Estimates for ideal, clean interfaces

At the surrogate r2SCAN+rVV10 level, a film of I4/mcm Pt$_3$Ge(112) on P$\bar{4}$m2 Ga$_2$AsP(112) [zincblende (110)] (remark: this method failed a lab check: work of separation) shows a work of separation of 2 J m-2. At the surrogate r2SCAN+rVV10 level, a film of P4$_2$/mnm Ti$_2$N(110) on Fm$\bar{3}$m Rh(110) shows a work of separation of 6.3 J m-2.